ML-HSE06 hybrid DFT gives orthorhombic Te2MoO7 [#31] a high-frequency relative permittivity of 4.18. ML-r²SCAN+U and HSE06 predicts that rhombohedral FeSO3 [#148] has a static dielectric constant ε_0 of 8.5. ML-r²SCAN+rVV10 gives orthorhombic PtSnSe [#29] (remark: without LO-TO splitting) a top zone-centre optical mode of 218 cm^-1. ML-r2SCAN meta-GGA predicts that LiScCr2O8 [I-4m2] has an effective mass (holes) of 3.8 m0. ML-r²SCAN+rVV10 gives orthorhombic CaGa2Bi2 [#63] a ΔE_f of -0.30 eV/atom. ML-r²SCAN with HSE06 band edges predicts that a missing oxygen atom in monoclinic InPO4 [#13] (remark: further charges may be stable) has a (+/0) CTL above the VBM of 2.28 eV. ML-r2SCAN meta-GGA predicts that ErPt2 deposited on aluminum nitride (0001) has an interface energy per unit area of 1.56 J/m². ML-r²SCAN+rVV10 gives glassy Zr0.72Ti0.28O2 (remark: a learned potential made the glass) a mass density of 5.12 g/cm3. ML-r²SCAN+rVV10 gives the (01-14) face of trigonal Hg2TeSe [#164] a surface energy σ of 0.23 J/m². ML-r2SCAN meta-GGA predicts that the (100) face of orthorhombic PtGe2 [#64] has a DFT-r2SCAN adsorption energy of atomic nitrogen of 1.09 eV. ML-r²SCAN+rVV10 with HSE06 band edges predicts that the ruthenium(0001)–calcium tungstate (001) (scheelite structure) interface has an n-type SBH of 1.46 eV. ML-r²SCAN with HSE06 band edges predicts that scandium diboride deposited on silicon(110) (remark: this method failed a lab check) has an n-type SBH of 0.48 eV. ML-r2SCAN meta-GGA gives Np2Zn4Sn6Ru3 [I4/mcm] an orientation-averaged linear expansion coefficient α(300 K) of 12.8 ppm/°C. ML-r²SCAN+U gives tetragonal CoNb3(VO4)6 [#82] a bulk modulus of 57 GPa. ML-r²SCAN+rVV10 predicts that glassy La0.86W0.14O1.71 (remark: a learned potential made the glass) has an elastic modulus (E) of 74 GPa. ML-r²SCAN+rVV10 predicts that the titanium nitride (001)–tantalum pentoxide (110) (B-type pentoxide structure) interface (remark: this method failed a lab check) has a work of interfacial separation per unit area of 1.29 J/m². ML-r²SCAN+rVV10, without spin-orbit coupling, averaged at 300 K, over all directions gives tetragonal KAg2VO4 [#121] an average hole effective mass of 1.32 m0. ML-r2SCAN meta-GGA gives monoclinic Cd2P3I [#15] (remark: without LO-TO splitting) a top zone-centre optical mode of 461 cm^-1. ML-r²SCAN+rVV10 predicts that Cu(111) on SnO2(110) (rutile structure) (remark: this method failed a lab check) has a work of interfacial separation per unit area of 1.61 J/m². ML-r²SCAN+rVV10 gives P-6m2 TaN(10-10) on I-42d MgGeP2(001) (remark: this method failed a lab check) an interface separation energy of 1.16 J/m². ML-HSE06 hybrid DFT gives glassy Si0.52Al0.31Y0.14Ti0.03OxNy (N/(N+O) = 0.36) (remark: a learned potential made the glass) a predicted band gap (tail states included) of 3.91 eV. ML-r2SCAN meta-GGA predicts that tetragonal Sr2AgSn8 [#123] has a ΔE_f of -0.21 eV/atom. ML-r²SCAN+rVV10 with HSE06 band edges predicts that the tetragonal potassium tetrafluoroaluminate (102)/hexagonal magnesium oxide (11-20) interface, coincidence cell 2 has a VBO (film relative to the substrate) of -3.47 eV. ML-r2SCAN meta-GGA predicts that the (100) face of triclinic NaAg15Mg8Si8Te32 [#1] has a surface energy σ of 0.28 J/m².